{"formula": "NbCr2Te3Se", "sg": "Cm", "xc": "ML-HSE06", "predicted band gap [eV]": 0.0}
{"formula": "HgCd₂Te₃", "sg": "No. 36", "case": "Li-for-Cd substitution, under the most favorable growth conditions for the defect", "xc": "ML-r²SCAN+rVV10 with HSE06 band edges", "remark": "further charges may be stable", "formation energy with Fermi level in mid gap [eV]": 0.2}
{"formula": "interface between a-Tm₂O₃ and single-layer MoSe₂", "xc": "ML-r²SCAN with hybrid band edges", "remark": "a learned potential made the glass; this method failed a lab check; 4f levels left out", "electron barrier [eV]": 2.8}
{"formula": "Au (gold)", "case": "Mg at infinite dilution", "xc": "ML-r2SCAN", "heat of solution from its element [eV]": -1.6}